I4/mmm La2BiO2(103) on I4/mcm Ta2Ni(110) by ML-r2SCAN+rVV10 -> interfacial contact potential -0.33 eV
Fd-3m SrPd2(111) on I4/mmm NbGa3(101) by ML-r2SCAN+rVV10 -> interfacial contact potential -1.63 eV
hexagonal SrAg$_5$(0001)/TaN(11-20) [P-62m] stack by ML-r2SCAN+rVV10 -> interfacial contact potential -2.16 eV
rhombohedral Y$_2$C(0001)/tetragonal Hf$_3$Te$_2$(001) stack by ML-r2SCAN+rVV10 -> interfacial contact potential -0.11 eV
Cmcm BaPd(010) on Fm-3m PtIn2(110), fit 2 by ML-r2SCAN+rVV10 -> interfacial contact potential -2.34 eV
tetragonal FePt(001)/orthorhombic Cu$_3$Ge(100) stack by ML-r2SCAN+rVV10 -> interfacial contact potential -0.26 eV
I4/mmm TiAl3(001) on Fm-3m Ag(111) by ML-r2SCAN+rVV10 -> interfacial contact potential -0.17 eV
P42/n Zr3Ge(110) on Fm-3m YH2(111) by ML-r2SCAN+rVV10 -> interfacial contact potential 0.85 eV
cubic Li(110)/hexagonal Mg(10-10) stack by ML-r2SCAN+rVV10 -> interfacial contact potential -0.35 eV
hexagonal V$_2$AlC(0001)/hexagonal PtSb(10-10) stack by ML-r2SCAN+rVV10 -> interfacial contact potential 0.27 eV
orthorhombic Zr$_3$AlN(010)/hexagonal YCu$_5$(0001) stack by ML-r2SCAN+rVV10 -> interfacial contact potential -0.44 eV
hexagonal Ru(10-11)/hexagonal HfB$_2$(0001) stack by ML-r2SCAN+rVV10 -> interfacial contact potential -0.13 eV
P4/mmm BaNb4O6(001) on Fm-3m TaC(100) by ML-r2SCAN+rVV10 -> interfacial contact potential -0.45 eV
cubic Na(110)/cubic ScB$_{12}$(110) stack by ML-r2SCAN+rVV10 -> interfacial contact potential -2.26 eV
cubic SmRh(110)/hexagonal Nb$_5$N$_6$(0001) stack, lattice match 4 by ML-r2SCAN+rVV10 -> interfacial contact potential -0.29 eV
tetragonal Hf$_5$Te$_4$(110)/cubic Pt(100) stack, lattice match 3 by ML-r2SCAN+rVV10 -> interfacial contact potential -2.29 eV
hexagonal Re(10-10)/cubic YIr$_2$(100) stack, lattice match 3 by ML-r2SCAN+rVV10 -> interfacial contact potential 0.28 eV
W(110) [Im-3m]/trigonal Ta$_2$N(0001) stack by ML-r2SCAN+rVV10 -> interfacial contact potential 0.18 eV
hexagonal Zr$_2$InN(0001)/cubic LuIr$_2$(110) stack by ML-r2SCAN+rVV10 -> interfacial contact potential -0.31 eV
cubic Li(110)/cubic LaPt$_2$(111) stack by ML-r2SCAN+rVV10 -> interfacial contact potential -0.58 eV
tetragonal Ta$_5$Si$_3$(110)/cubic ZrRu(110) stack, lattice match 2 by ML-r2SCAN+rVV10 -> interfacial contact potential -0.06 eV
tetragonal SrNb$_4$O$_6$(001)/orthorhombic Nb$_3$B$_4$(001) stack by ML-r2SCAN+rVV10 -> interfacial contact potential -1.01 eV
rhombohedral Ti$_5$Al$_2$C$_3$(0001)/hexagonal C(0001) stack by ML-r2SCAN+rVV10 -> interfacial contact potential 0.46 eV
tetragonal Sn(101)/monoclinic Ni$_3$Sn$_4$(20-1) stack, lattice match 2 by ML-r2SCAN+rVV10 -> interfacial contact potential -0.19 eV
cubic Li(110)/cubic Pd$_3$Sn(111) stack by ML-r2SCAN+rVV10 -> interfacial contact potential -1.49 eV
Fddd TiGe2(010) on Pm-3m LaSn3(100) by ML-r2SCAN+rVV10 -> interfacial contact potential 0.88 eV
hexagonal NbSi$_2$(10-10)/cubic Fe(110) stack, lattice match 2 by ML-r2SCAN+rVV10 -> interfacial contact potential -0.94 eV
orthorhombic Hf$_3$AlN(001)/tetragonal MoSi$_2$(001) stack by ML-r2SCAN+rVV10 -> interfacial contact potential -0.61 eV
I4/mcm Ta2Si(101) on P-6m2 NbN(10-10) by ML-r2SCAN+rVV10 -> interfacial contact potential -1.57 eV
trigonal Ta$_2$C(0001)/tetragonal Mo$_2$N(001) stack by ML-r2SCAN+rVV10 -> interfacial contact potential 1.35 eV
cubic Pd(111)/cubic NiMnSb(110) stack, lattice match 2 by ML-r2SCAN+rVV10 -> interfacial contact potential 0.82 eV
cubic Li(110)/hexagonal NbN(10-10) stack, lattice match 3 by ML-r2SCAN+rVV10 -> interfacial contact potential -2.30 eV